amorphous Ge76Al24 oxide
functional: ML-r2SCAN+rVV10
remark: a learned potential made the glass
Young's modulus: 57 GPa

amorphous Fe49Mo18Co16B17
functional: ML-r²SCAN
remark: a learned potential made the glass; the modulus is about 15% above a fully relaxed glass's
Young's modulus: 172 GPa

amorphous Ge33Bi17Te39Se11
functional: ML-r2SCAN+rVV10
remark: a learned potential made the glass
Young's modulus: 25.9 GPa

amorphous Fe53Ge47 oxide
functional: ML-r2SCAN+rVV10
remark: a learned potential made the glass
Young's modulus: 71 GPa

amorphous Si0.51Al0.49O0.823N0.621
functional: ML-r2SCAN+rVV10
remark: a learned potential made the glass
Young's modulus: 173 GPa

amorphous Si0.81Zr0.19O1.333N0.444
functional: ML-r2SCAN+rVV10
remark: a learned potential made the glass
Young's modulus: 105 GPa

amorphous Ni80Si15B5 (2.153 g/cm3)
functional: ML-r2SCAN+rVV10
remark: a learned potential made the glass
Young's modulus: 140 GPa

amorphous Sb17Te66As17
functional: ML-r2SCAN+rVV10
remark: a learned potential made the glass
Young's modulus: 20.6 GPa

amorphous (HfO2)0.44(SiO2)0.41(TiO2)0.15
functional: ML-r2SCAN+rVV10
remark: a learned potential made the glass
Young's modulus: 98 GPa

amorphous Nb0.81Mg0.19O1.348N0.578
functional: ML-r2SCAN+rVV10
remark: a learned potential made the glass
Young's modulus: 114 GPa

amorphous (SiO2)0.547(P2O5)0.163(TiO2)0.233(ZrO2)0.058
functional: ML-r2SCAN+rVV10
remark: a learned potential made the glass
Young's modulus: 63 GPa

amorphous Hf0.88Ca0.12O0.92N0.64
functional: ML-r2SCAN+rVV10
remark: a learned potential made the glass
Young's modulus: 149 GPa

amorphous (HfO2)0.923(La2O3)0.026(MgO)0.051
functional: ML-r2SCAN+rVV10
remark: a learned potential made the glass
Young's modulus: 145 GPa

amorphous (Ta2O5)0.242(MgO)0.435(HfO2)0.323
functional: ML-r2SCAN+rVV10
remark: a learned potential made the glass
Young's modulus: 119 GPa

amorphous (SiO2)0.49(CaO)0.35(TiO2)0.16
functional: ML-r2SCAN+rVV10
remark: a learned potential made the glass
Young's modulus: 73 GPa

amorphous La57Ge43 (2.644 g/cm3)
functional: ML-r2SCAN+rVV10
remark: a learned potential made the glass
Young's modulus: 65 GPa

amorphous Ge20Te22Se58
functional: ML-r2SCAN+rVV10
remark: a learned potential made the glass
Young's modulus: 15.0 GPa

amorphous Si60Y27Al13 oxynitride with 18% N
functional: ML-r2SCAN+rVV10
remark: a learned potential made the glass
Young's modulus: 108 GPa

amorphous (Ta2O5)0.319(La2O3)0.224(Bi2O3)0.181(TiO2)0.276
functional: ML-r2SCAN+rVV10
remark: a learned potential made the glass
Young's modulus: 80 GPa

amorphous (SnO2)0.783(ZrO2)0.159(Ga2O3)0.058
functional: ML-r2SCAN+rVV10
remark: a learned potential made the glass
Young's modulus: 130 GPa

amorphous Si0.87Y0.13O0.398N1.024
functional: ML-r2SCAN+rVV10
remark: a learned potential made the glass
Young's modulus: 185 GPa

amorphous Zn15Sb8Se77
functional: ML-r2SCAN+rVV10
remark: a learned potential made the glass
Young's modulus: 19.0 GPa

amorphous In53Sn47
functional: ML-r2SCAN+rVV10
remark: a learned potential made the glass
Young's modulus: 41.4 GPa

amorphous Co82Ti8B10
functional: ML-r²SCAN
remark: a learned potential made the glass; the modulus is about 15% above a fully relaxed glass's
Young's modulus: 160 GPa

amorphous As7B62N25H6 (2.296 g/cm3)
functional: ML-r2SCAN+rVV10
remark: a learned potential made the glass
Young's modulus: 227 GPa

amorphous Zr55Mo45 oxide
functional: ML-r2SCAN+rVV10
remark: a learned potential made the glass
Young's modulus: 80 GPa

amorphous In60Fe24Sn12Hf4 oxide
functional: ML-r2SCAN+rVV10
remark: a learned potential made the glass
Young's modulus: 111 GPa

amorphous Co60La26Fe14
functional: ML-r²SCAN
remark: a learned potential made the glass; the modulus is about 15% above a fully relaxed glass's
Young's modulus: 64 GPa

amorphous (GeO2)0.554(ZrO2)0.316(Al2O3)0.13
functional: ML-r2SCAN+rVV10
remark: a learned potential made the glass
Young's modulus: 96 GPa

amorphous (La2O3)0.374(B2O3)0.365(ZrO2)0.261
functional: ML-r2SCAN+rVV10
remark: a learned potential made the glass
Young's modulus: 79 GPa

amorphous Sb22Se74S4
functional: ML-r2SCAN+rVV10
remark: a learned potential made the glass
Young's modulus: 16.5 GPa

amorphous (SrO)0.82(CaO)0.11(SiO2)0.07
functional: ML-r2SCAN+rVV10
remark: a learned potential made the glass
Young's modulus: 55 GPa